Output of a DFT surrogate for materials that may not exist (not simulated directly)

Fe₈₁Ti₁₁B₈ metallic glass (at.%) | ML-r2SCAN (remark: a learned potential made the glass) | mass density ρm: 7.2 g cm⁻³
YbGaIrO₆ (ytterbium gallium iridium oxide) (P3̄1c) | ML-r2SCAN (remark: without LO-TO splitting) | highest-frequency Γ mode without LO–TO splitting: 726 cm^-1
VB on BP(110) | ML-r2SCAN with HSE06 band edges (remark: this method failed a lab check) | Schottky barrier height for electrons: 1.3 eV
RbBeScTe3 (Cm) | ML-r2SCAN+rVV10 | E_f: -1.1 eV atom⁻¹